Surrogate-model predictions

We ran ML-r2SCAN+rVV10 on I-42d AgAlSe2(110) on R-3m YOF(0001) and found that its work of separation is 0.51 J/m².
When a film of I4/mcm Ta2Si(112) on Im-3m Cr(110) is calculated with ML-r2SCAN+rVV10, the work of separation is 3.85 J/m².
We ran ML-r2SCAN+rVV10 on a film of Pn-3m Cu2O(110) on P2_1/m HfS3(001) and found that its work of separation is 0.79 J/m².
When a film of I4_1md TaAs(103) on Pnma Ir3Si4(100) is calculated with ML-r2SCAN+rVV10, the work of separation is 2.02 J/m².
We ran ML-r2SCAN+rVV10 on Fm-3m Au(100) on Pmmn CuTe(001) and found that its work of separation is 0.89 J/m².
We ran ML-r2SCAN+rVV10 on a film of Pnma SrNbO3(010) on P-43m Cu3NbSe4(110) (remark: this method failed a lab check: work of separation) and found that its work of separation is 0.95 J/m².
When a film of I-42m Cu2ZnSiTe4(110) on Fm-3m PbSe(110) is calculated with ML-r2SCAN+rVV10, the work of separation is 0.62 J/m².
We ran ML-r2SCAN+rVV10 on P63/mmc Hf(0001) on Pbca ZnSb(010) (remark: this method failed a lab check: work of separation) and found that its work of separation is 2.38 J/m².
We ran ML-r2SCAN+rVV10 on Immm CsS(101) on F-43m ZnTe(100) and found that its work of separation is 0.45 J/m².
When a film of P2_1/c Co2Al9(001) on Pm-3m CsAu(100) is calculated with ML-r2SCAN+rVV10 (remark: this method failed a lab check: work of separation), the work of separation is 1.41 J/m².
We ran ML-r2SCAN+rVV10 on Fm-3m K2S(110) on R-3c LaAlO3(11-20) and found that its work of separation is 0.76 J/m².
When a film of P2_1/c SrBiO3(011) on I4_1/amd BaCu2O2(100) is calculated with ML-r2SCAN+rVV10, the work of separation is 1 J/m².
When In(101)/Re-terminated ReB2(0001) is calculated with ML-r2SCAN+rVV10 (remark: this method has passed no lab check, and failed one on pairs that react), the work of separation is 2.86 J/m².
We ran ML-r2SCAN+rVV10 on a film of C2/m HgCdO2(100) on P-4m2 CdZnTe2(100) [zincblende (110)] and found that its work of separation is 0.81 J/m².
We ran ML-r2SCAN+rVV10 on a film of Pm-3n Nb3Pt(100) on P-3m1 La2O3(01-11) (remark: this method failed a lab check: work of separation) and found that its work of separation is 1.72 J/m².
We ran ML-r2SCAN+rVV10 on a film of P6_3/mmc Zr(0001) on P4/mbm V3B2(201) and found that its work of separation is 4.39 J/m².
When a film of Fm-3m Au(111) on Fm-3m TaC(100) is calculated with ML-r2SCAN+rVV10, the work of separation is 1.75 J/m².
We ran ML-r2SCAN+rVV10 on a film of I4/mcm Mo5Si3(100) on R-3c Ga2O3(10-11) (remark: this method failed a lab check: work of separation) and found that its work of separation is 3.04 J/m².
When a film of P4/mmm FePt(001) on I4_1/amd YSi2(103) is calculated with ML-r2SCAN+rVV10, the work of separation is 4.91 J/m².
We ran ML-r2SCAN+rVV10 on a film of P4_2/mnm GeO2(100) on P-3m1 Nd2O3(01-11) and found that its work of separation is 1.5 J/m².
When a film of Im-3m Ta(110) on Pm-3m RbCaF3(100) is calculated with ML-r2SCAN+rVV10 (remark: this method failed a lab check: work of separation), the work of separation is 0.84 J/m².
When a film of Fd-3m ScNi2(110) on Fm-3m Cu(100) is calculated with ML-r2SCAN+rVV10, the work of separation is 3.8 J/m².
We ran ML-r2SCAN+rVV10 on a film of I4/mmm NbPd3(112) on I4/mmm TiAl3(112) and found that its work of separation is 4.22 J/m².
We ran ML-r2SCAN+rVV10 on a film of Pm-3m ZrRh3(111) on P-3m1 Ag2BaS2(0001) (remark: this method failed a lab check: work of separation) and found that its work of separation is 1.77 J/m².